Estimates for ideal, clean interfaces

With ML-predicted r²SCAN+rVV10, we obtain for cubic LaSb(100) deposited on cubic RhSi(100) a W_sep of 2.1 J/m2.